README: all listed values are machine-learned estimates of what the stated method would give and should not be cited as calculations or measurements. Some random noise has been added.

Going by ML-estimated r2SCAN meta-GGA, the segregation energy (dopant energy at the best interface site minus that inside the semiconductor) for the ZrVSi/SiGe(110) interface with sulfur substituting for Si (remark: an idealized interface) should be -3.78 eV.
The ML-estimated r2SCAN meta-GGA result for the segregation energy (minimum dopant energy over interface sites minus its energy within the semiconductor) of one hafnium atom in an interstitial position in the interfacial region of Pb (fcc)/Si(111) (remark: an idealized interface) is -1.9 eV.
Within ML-estimated r2SCAN meta-GGA, the best-site segregation energy (interface minus semiconductor interior) for a single indium atom replacing Si at the interface between Be (hcp) and Si(110) (remark: an idealized interface) comes to -1.9 eV.
What does ML-estimated r2SCAN meta-GGA give for the segregation energy (minimum dopant energy over interface sites minus its energy within the semiconductor) of the H_i defect at an interface site in the Mo3Si/Ge(100) stack (remark: an idealized interface)? -1.30 eV.
